{"compound": "La3O6Y", "space_group": "No. 206", "system": "Y-on-La antisite, in the growth that favours it most", "method": "ML-r2SCAN with HSE06 band edges", "remark": "further charges may be stable", "ΔE_f(q = +2) with the Fermi energy at the VBM [eV]": -0.46}
{"compound": "CeO6OsSr2", "space_group": "No. 14", "system": "interstitial O, in the growth that favours it most", "method": "ML-r2SCAN with HSE06 band edges", "remark": "further charges may be stable", "ΔE_f(q = +2) with the Fermi energy at the VBM [eV]": 1.76}
{"compound": "CdV2O6 (cadmium metavanadate)", "space_group": "No. 12", "system": "interstitial Cd, in the growth that favours it most", "method": "ML-r2SCAN with HSE06 band edges", "remark": "further charges may be stable", "ΔE_f(q = +2) with the Fermi energy at the VBM [eV]": -1.89}
{"compound": "BaSb2F12 (barium hexafluoroantimonate)", "space_group": "No. 2", "system": "N substituting for F, in the growth that favours it most", "method": "ML-r2SCAN+rVV10 with HSE06 band edges", "remark": "further charges may be stable", "ΔE_f(q = +2) with the Fermi energy at the VBM [eV]": -0.69}
{"compound": "BaLa2S2Se2Si", "space_group": "No. 5", "system": "S vacancy defect, in the growth that favours it most", "method": "ML-r2SCAN with HSE06 band edges", "remark": "further charges may be stable", "ΔE_f(q = +2) with the Fermi energy at the VBM [eV]": -0.06}
{"compound": "ordered Sr0.8Ba0.2O", "space_group": "No. 87", "system": "Sr vacancy defect, in the growth that favours it most", "method": "ML-r2SCAN with HSE06 band edges", "remark": "further charges may be stable", "ΔE_f(q = +2) with the Fermi energy at the VBM [eV]": 3.14}
{"compound": "CdF6Pt", "space_group": "No. 148", "system": "O substituting for F, in the growth that favours it most", "method": "ML-r2SCAN with HSE06 band edges", "remark": "further charges may be stable", "ΔE_f(q = +2) with the Fermi energy at the VBM [eV]": 1.25}
{"compound": "ZrSiO4", "space_group": "I41/a", "system": "Al on Si's site, in the growth that favours it most", "method": "ML-r2SCAN with HSE06 band edges", "remark": "further charges may be stable", "ΔE_f(q = +2) with the Fermi energy at the VBM [eV]": 0.91}